ML-DFT-r2SCAN gives orthorhombic Al5Ni6Ti [Cmmm] an elastic constant (C44) of 120.7 GPa.
ML-DFT-r2SCAN gives Ba2AuIn7 [P4mm] an elastic constant (C44) of 20.7 GPa.